# Neural-network predictions for known or invented materials (not first-principles results)

Calculations on Be2In2Te5 in P-3m1 with ML-r2SCAN+rVV10 yield a direction-averaged phonon thermal conductivity of the isotopically pure crystal at 300 K from the Boltzmann transport equation with r2SCAN of 3.6 W m-1 K-1.